Crystal; Space group; Functional; Predicted bandgap [eV]
åkermanite-type Sr₂CoSi₂O₇; -; ML-r2SCAN meta-GGA; 2.31
Ca₃LaTa₁₈Mn₃Zn₁₅; R-3m; ML-r2SCAN meta-GGA; 0.00
Au₈Al₃; R-3c; ML-r2SCAN meta-GGA; 0.00
Y₃Si₃PtZnGa; Cmmm; ML-r2SCAN meta-GGA; 0.00